# A fitted model's guesses for materials that may not exist (not calculations)

Calculations on LaSc$_4$Pd$_5$ (space group No. 123) with ML-r2SCAN meta-GGA (remark: without LO-TO splitting) yield a highest optical phonon frequency at Γ of 229 1/cm. With ML-r2SCAN meta-GGA, we obtain for Na2La3Y13PbO26 (space group P21) (remark: without LO-TO splitting) a highest optical phonon frequency at Γ of 612 1/cm. With ML-r2SCAN meta-GGA, we obtain for Fr3PdH5 (space group P4/mbm) (remark: without LO-TO splitting) a highest optical phonon frequency at Γ of 1771 1/cm. Calculations on K2AcPuS4 (space group P2/m) with ML-r²SCAN+rVV10 (remark: without LO-TO splitting) yield a highest optical phonon frequency at Γ of 265 1/cm. Calculations on TaMn16In3N6 (space group P-4m2) with ML-r2SCAN meta-GGA (remark: without LO-TO splitting) yield a highest optical phonon frequency at Γ of 617 1/cm. Calculations on ScInSeO2 (space group Pc) with ML-r2SCAN meta-GGA (remark: without LO-TO splitting) yield a highest optical phonon frequency at Γ of 582 1/cm. Calculations on Y$_2$CoPtO$_6$ (space group No. 14) with ML-r²SCAN+U (remark: without LO-TO splitting) yield a highest optical phonon frequency at Γ of 633 1/cm. Calculations on ordered PbZr$_{0.75}$Ti$_{0.25}$O$_3$ (space group No. 6) with ML-HSE06 hybrid DFT (remark: without LO-TO splitting) yield a highest optical phonon frequency at Γ of 788 1/cm.